# Neural-network predictions for materials that may not exist

Task: estimate the ML-r2SCAN+rVV10 result for a-TiO2–Nb2O5–La2O3–SiO2 (63.2 mol% TiO2, 24.5 mol% Nb2O5, 4.5 mol% La2O3, 7.7 mol% SiO2) (remark: a learned potential made the glass).
Answer: mass density ρ_m 4.3 g/cm3